* trigonal La₂O₃(0001) contacted by A15 Nb₃Au(110): ML-r2SCAN+rVV10 with HSE06 band edges (remark: this method failed a lab check) Schottky barrier to the conduction band 1.24 eV
* monoclinic ScAl₃N₄(010) [wurtzite (11-20)] contacted by 1T-PtTe₂(0001): ML-r2SCAN+rVV10 with HSE06 band edges (remark: this method failed a lab check) Schottky barrier to the conduction band 3.17 eV